Output of a DFT surrogate for real and hypothetical materials (not first-principles results):

[an ML model of a learned potential] a-Si0.48Ta0.26Y0.19Al0.07O2: density = 4.3 g/cm³
[ML-DFT-r2SCAN] amorphous Ge40Te41S19 (remark: a learned potential made the glass): static dielectric constant = 21
[ML-r²SCAN+rVV10] CoSi2(110) contact to monolayer PdS2: unrelaxed work of separation = 1.7 J/m²
[ML-r²SCAN+U] Cr3Nb(PO4)6 (space group R3, rhombohedral): predicted band gap = 0.0 eV
[ML-r²SCAN+rVV10] film of Fd-3m Si(100) on Fm-3m ScB12(100), coincidence cell 3 (remark: this method failed a lab check): work of separation = 3.0 J/m²
[ML-DFT-HSE06] Li3SnRuSO8 (space group Pc, monoclinic): predicted band gap = 2.1 eV
[ML-DFT-r2SCAN] CsHgSn (space group Cm, monoclinic): predicted band gap = 0.0 eV
[ML-r²SCAN with HSE06 band edges] ScGe/AlGaSb2(110) interface (remark: this method failed a lab check): electron barrier = 0.3 eV
[an ML model of a dielectric-dependent hybrid + spin-orbit coupling] β-Al1.5In0.5O3/β-Al0.75In0.5Ga0.75O3 on β-Al0.75Ga1.25O3(001) (remark: this method failed a lab check): hole barrier from the first layer into the second = -0.4 eV
[ML-DFT-r2SCAN] Sc6InP2S3 (space group C2/m, monoclinic): plasma frequency = 3.0 eV
[an ML model of a dielectric-dependent hybrid + spin-orbit coupling] SrZr0.25Ti0.75O3/NaSbO3 on LaScO3(001) (remark: this method failed a lab check): electron barrier from the first layer into the second = -1.6 eV
[ML-RPBE] (10-11)-oriented YRh4Ga3 surface (space group R-3m, rhombohedral): adsorption energy of C by RPBE = 2.4 eV
[ML-DFT-r2SCAN] Cs6LaBi3 (space group R-3m, rhombohedral), temperature: 300: mean lattice thermal conductivity with one isotope of each element at 300 K by the Boltzmann equation in r2SCAN = 0.28 W/(m K)
[ML-DFT-r2SCAN] Ba2SrLaRu2Ta2O12 (space group P4_2/nnm, tetragonal): predicted band gap = 0.0 eV
[ML-HSE06 + spin-orbit coupling] In0.375Al0.625As/In0.25Ga0.75P on InP(001) (remark: this method failed a lab check): hole barrier from the first layer into the second = -0.2 eV
[ML-r²SCAN with HSE06 band edges] TiSi2/diamond(110) interface (remark: this method failed a lab check): electron barrier = 4.2 eV
[ML-DFT-r2SCAN] BaPtZn4 (space group Pmma, orthorhombic): formation energy = -0.4 eV per atom
[ML-r²SCAN+rVV10 with HSE06 band edges] Ir(001)/SrMoO4(001) (scheelite type): electron barrier = 1.4 eV
[ML-DFT-r2SCAN] TiNiGa/Ge(100) interface: interface energy = 0.8 J/m²
[ML-DFT-r2SCAN] Ti2IrZn (space group Cmcm, orthorhombic): predicted band gap = 0.0 eV
[ML-DFT-r2SCAN] (10-11)-oriented BaCu2GeS4 surface (space group P3_121, trigonal), from the bulk band edges: ionization energy = 4.2 eV
[ML-HSEsol] HgCdSeS (space group R3m, rhombohedral) (remark: without LO-TO splitting): highest zone-center phonon = 259 cm⁻¹
[ML-DFT-r2SCAN] LaCe3N4 (space group R-3), (10-11) surface: adsorption energy of NH3 by r2SCAN = -0.9 eV
[ML-r²SCAN and r²SCAN+rVV10] CdSbAs (space group Pna2_1, orthorhombic): electronic permittivity = 14
[ML-HSE06 + spin-orbit coupling] In0.3125Ga0.6875N/In0.375Al0.1875Ga0.4375N on Al0.0625Ga0.9375N(0001) (remark: this method failed a lab check): hole barrier from the first layer into the second = 0.1 eV
[ML-r²SCAN+rVV10 with HSE06 band edges] Fd-3m Ge(100) contacted by Fm-3m ScSb(100) (remark: this method failed a lab check): electron barrier = 0.6 eV
[ML-r²SCAN+rVV10] Rh(001)/YVO4(100) (zircon type) (remark: this method failed a lab check): work of separation = 1.2 J/m²
[ML-DFT-r2SCAN] amorphous SiO2/HfO2 with an oxide layer of 75% Be and 25% P (remark: a learned potential made the glass; this method failed a lab check; the HfO2 is largely crystalline): threshold shift = 0.02 V
[an ML model of the study of a defect (r²SCAN, against HSE06's band edges)] Be2InPN4 (space group Pmn2_1, orthorhombic), F_i (remark: further charges may be stable): defect's formation energy in mid-gap, under the growth that favours it = 4.6 eV
[ML-r²SCAN+rVV10 with HSE06 band edges] I-42d ZnSiAs2(110)/P6_3/mmc SrIn2P2(10-10) interface: valence offset (film less substrate) = -1.1 eV
[ML-DFT-r2SCAN] (1-11)-oriented Li2ZrSi2O7 surface (space group P-1, triclinic): ionization energy = 6.7 eV
[ML-r²SCAN+rVV10 with HSE06 band edges] Pnma CaSnO3(010)/P6_3mc PbI2(0001) [4H polytype] interface: valence offset (film less substrate) = -0.5 eV